Properties predicted by machine learning for possibly hypothetical materials:

Task: estimate the ML-r2SCAN result for Ca₅TmNi₁₀P₈ (calcium thulium nickel phosphide) [P4mm, #99].
Answer: plasma frequency 3.3 eV

Task: estimate the ML-r2SCAN+rVV10 result for InSiAsS [R3m, #160].
Answer: bulk modulus 33 GPa